Formula & Functional & Remark & Young's modulus [GPa] \\
\hline
amorphous Al72Mg28 oxide & ML-r2SCAN+rVV10 & a learned potential made the glass & 142 \\
a-As$_{53}$Sn$_{21}$Sb$_{16}$Ga$_{10}$ & ML-r2SCAN+rVV10 & a learned potential made the glass & 42.5 \\
amorphous Si59Sr30B11 oxynitride with 55% N & ML-r2SCAN+rVV10 & a learned potential made the glass & 95 \\
a-Se$_{63}$Te$_{16}$Sb$_{12}$Ge$_{9}$ & ML-r2SCAN+rVV10 & a learned potential made the glass & 16.4 \\
a-Te$_{68}$S$_{14}$Mg$_{9}$Si$_{9}$ & ML-r2SCAN+rVV10 & a learned potential made the glass & 20.2 \\
a-Si$_{0.71}$Ti$_{0.29}$ON$_{0.67}$ & ML-r2SCAN+rVV10 & a learned potential made the glass & 132 \\
amorphous Ge63Se25In12 & ML-r2SCAN+rVV10 & a learned potential made the glass & 57 \\
amorphous Y53Al47 oxynitride with 22% N & ML-r2SCAN+rVV10 & a learned potential made the glass & 124 \\
amorphous Si65La28Ga7 oxide & ML-r2SCAN+rVV10 & a learned potential made the glass & 70 \\
a-Li$_{2}$O-HfO$_{2}$-GeO$_{2}$-TiO$_{2}$ (molar ratio 37:21.9:20.5:20.5) & ML-r2SCAN+rVV10 & a learned potential made the glass & 94 \\
a-ZnO-SiO$_{2}$-Ga$_{2}$O$_{3}$ (molar ratio 52.8:34.8:12.4) & ML-r2SCAN+rVV10 & a learned potential made the glass & 83 \\
a-Si$_{0.57}$Mg$_{0.17}$Ta$_{0.15}$B$_{0.11}$O$_{0.74}$N$_{0.74}$ & ML-r2SCAN+rVV10 & a learned potential made the glass & 138 \\